Calculated results with some random noise added

4H-SiC (space group P63mc), Mg on Si's site next to Mg on Si's site; approximate HSE06 hybrid DFT (remark: Mg_Si–Mg_Si can rearrange into a lower defect); binding energy E<sub>b</sub> (E<sub>F</sub> at the VBM, energy cost of separating the pair) -0.15 eV
cassiterite (tin dioxide), Nb substitutional on Sn paired with a N substitutional on O; approximate HSE06 hybrid DFT (remark: N_O–Nb_Sn(+6) may not be converged; the host may rearrange around N_O–Nb_Sn(+6); N_O(+5) can rearrange into a lower defect; N_O(+5) may not be converged; the host may rearrange around N_O(+5)); binding energy E<sub>b</sub> (E<sub>F</sub> at the VBM, energy cost of separating the pair) 0.1 eV
monoclinic hafnium oxide, W substitutional on Hf paired with a Ba substitutional on Hf; approximate HSE06 hybrid DFT (remark: the host may rearrange around Ba_Hf–W_Hf(+3); the host may rearrange around Ba_Hf(+1); a lower state of Ba_Hf(+1) may be missing); binding energy E<sub>b</sub> (Fermi level at the host's own trapped hole's level, energy cost of separating the pair) -0.28 eV
diamond cubic silicon, interstitial H paired with a substitutional Au atom; approximate HSE06 hybrid DFT; binding energy E<sub>b</sub> ((Au<sub>Si</sub>-H<sub>i</sub>)<sup>2-</sup> from Au<sub>Si</sub><sup>-</sup> + H<sub>i</sub><sup>-</sup>, energy cost of separating the pair) 1.02 eV
IGZO (space group P2/m), Ga vacancy defect paired with an Al substitutional on Ga, modeled as an ordered alloy; approximate HSE06 hybrid DFT (remark: the host may rearrange around Al_Ga–v_Ga(0); Al_Ga–v_Ga can rearrange into a lower defect; the host may rearrange around v_Ga(0); v_Ga can rearrange into a lower defect); binding energy E<sub>b</sub> (E<sub>F</sub> at midgap, energy cost of separating the pair) -0.1 eV
wurtzite aluminum nitride, N vacancy defect paired with a Si substitutional on Al; approximate HSE06 hybrid DFT; binding energy E<sub>b</sub> (neutral pair from neutral constituents, energy cost of separating the pair) 1.61 eV
cubic Y2O3 (space group Ia-3), Hf on Y's site next to N on O's site; approximate HSE06 hybrid DFT (remark: Hf_Y–N_O(+5) may not be converged); binding energy E<sub>b</sub> ((Hf<sub>Y</sub>-N<sub>O</sub>)<sup>5+</sup> from Hf<sub>Y</sub><sup>+</sup> + N<sub>O</sub><sup>4+</sup>, energy cost of separating the pair) -1.41 eV
beta-gallium oxide, N substitutional on O paired with a Li substitutional on Ga; approximate HSE06 hybrid DFT; binding energy E<sub>b</sub> ((Li<sub>Ga</sub>-N<sub>O</sub>)<sup>2+</sup> from Li<sub>Ga</sub><sup>0</sup> + N<sub>O</sub><sup>2+</sup>, energy cost of separating the pair) 3.02 eV